Predictions of a model fitted to DFT for materials that may not exist (not calculations)

With ML-HSE, we obtain for BiRh3O6 (space group No. 65) a predicted band-gap energy of 0.00 eV. Calculations on C2H10AlN (space group No. 11) with ML-HSE yield a predicted band-gap energy of 6.69 eV. Calculations on Ba5In3SiNb3O18 (space group No. 12) with ML-G0W0 with spin-orbit coupling yield a predicted band-gap energy of 3.82 eV. Calculations on Ra3GeNb32O56 (space group No. 1) with ML-HSE yield a predicted band-gap energy of 0.93 eV. Calculations on Ta(HCl2)Cl4 (space group No. 2) with ML-HSE yield a predicted band-gap energy of 3.75 eV. Calculations on AgY2O3F (space group No. 11) with ML-HSE yield a predicted band-gap energy of 3.91 eV. With ML-DD-r2SCANH with spin-orbit coupling, we obtain for MgGa2GeN4 (space group No. 31) a predicted band-gap energy of 4.25 eV. Calculations on Sb2GeSeS2 (space group No. 44) with ML-HSE yield a predicted band-gap energy of 0.33 eV.